Estimated by a model fitted to DFT

* beta-Si3N4 (P63/m), Ba on Si's site next to interstitial N: ML-estimated DFT-HSE06 (remark: shallow levels aren't counted) transition level above valence band (+3/+2) 0.27 eV
* 2H-MoS$_2$ (#194), F–Ge complex (F$_\text{S}$–Ge$_\text{Mo}$): estimated DFT-HSE06 (remark: shallow levels aren't counted) transition level above valence band (-1/-2) 1.42 eV
* HfO2 (Pca21), Al on Hf's site next to interstitial vanadium (V, which isn't a vacancy): estimated DFT-HSE06 (remark: shallow levels aren't counted) transition level above valence band (0/-1) 4.54 eV
* bixbyite In$_2$O$_3$, C–Ni complex (C$_\text{O}$–Ni$_\text{i}$): ML-predicted DFT-HSE06 (remark: shallow levels aren't counted) transition level above valence band (+6/+4) 1.22 eV
* sinoite (Si$_2$N$_2$O), Cd–F complex (Cd$_\text{Si}$–F$_\text{i}$): surrogate DFT-HSE06 (remark: shallow levels aren't counted) transition level above valence band (+1/0) 0.41 eV
* zircon-type HfSiO$_4$, F–K complex (F$_\text{i}$–K$_\text{i}$): ML-DFT-HSE06 (remark: shallow levels aren't counted) transition level above valence band (+1/0) 1.11 eV
* beta-Ga$_2$O$_3$ (#12), Mo–S complex (Mo$_\text{Ga}$–S$_\text{O}$): ML-DFT-HSE06 (remark: shallow levels aren't counted) transition level above valence band (+1/0) 3.06 eV
* antiferrodistortive SrTiO$_3$, C–vacancy complex (C$_\text{Ti}$–V$_\text{O}$): estimated DFT-HSE06 (remark: shallow levels aren't counted) transition level above valence band (+2/0) 3.29 eV
* rutile GeO2 (P42/mnm), Li on Ge's site next to Sn on Ge's site: ML-estimated DFT-HSE06 (remark: shallow levels aren't counted) transition level above valence band (+1/0) 0.58 eV
* wurtzite GaN (P63mc), Y on Ga's site next to interstitial Cu: ML-DFT-HSE06 (remark: shallow levels aren't counted) transition level above valence band (+1/-1) 3.07 eV
* zinc-blende SiGe (#216), Zn–F complex (Zn$_\text{Si}$–F$_\text{i}$), an ordered alloy: surrogate DFT-HSE06 (remark: shallow levels aren't counted) transition level above valence band (0/-1) 0.15 eV
* zinc-blende GaAs (F-43m), Ga on As's site next to interstitial Mn: surrogate DFT-HSE06 (remark: shallow levels aren't counted) transition level above valence band (0/-1) 0.94 eV